Estimates from a network trained on simulations for possibly hypothetical materials (not first-principles results):

We ran ML-r2SCAN + spin-orbit coupling on Cs3Sr2PaS6 (space group C2/m) and found that its conduction-band spin splitting is 0.0 meV. We ran ML-r2SCAN+rVV10 on the indium manganese phosphide In8MnP5 (space group I-4) and found that its elastic constant C13 is 41 GPa. We ran ML-r2SCAN+rVV10 and r2SCAN on WB2S4 (space group P-3m1) and found that its e⁻ polaron eff. mass is 0.61 m₀. When the copper manganese hafnium sulfide Cu2MnHfS4 (space group I-42m) is calculated with ML-r2SCAN meta-GGA, the effective mass of conduction electrons within the a–b plane is 1.19 m₀. When the Ru-Mn-Ni-Au compound RuMnNiAu (space group Pmmm) is calculated with ML-r2SCAN meta-GGA, the electron spin polarisation at ε_F is 10 %. We ran ML-r2SCAN meta-GGA on O2V4SbSi3 (space group P-4m2) and found that its cohesive energy per atom is 5.06 eV/atom. When the cesium dysprosium oxide Cs3Dy4O12 (space group P-1) is calculated with ML-r2SCAN+rVV10, the volumetric mass density is 6.61 g/cm3. When the rubidium strontium lead chloride Rb2SrPbCl6 (space group R3) is calculated with ML-r2SCAN+rVV10 shifted to the HSE06 gap, the optical absorption edge at 1 μm⁻¹ (direct transitions only) is 5.34 eV. When Fe3Sb2Te5Se (space group R3m) is calculated with ML-r2SCAN+rVV10, the product of bulk resistivity and mean free path (ρ_0λ) along the optimal axis is 67.1 ×10⁻¹⁶ Ω m². When RhBi4 (space group P3m1) is calculated with ML-r2SCAN+rVV10, the plasmonic quality factor −ε_1/ε_2 at 633 nm is 0.09. We ran ML-r2SCAN+rVV10 on MgSc2O4 (space group R-3m) (at 300 K) and found that its κ-weighted median phonon speed is 4.55 km s⁻¹. We ran ML-r2SCAN meta-GGA on Y5Si2B8 (space group P4/mbm) and found that its interband imaginary permittivity ε″ at 1.25 eV is 17.7.